Estimated by a model fitted to DFT

compound	case	functional	complex binding energy (neutral defects, > 0 is attractive) [eV]
m-HfO2	N–N defect pair (N_O–N_O)	ML-hybrid DFT (HSE06)	1.63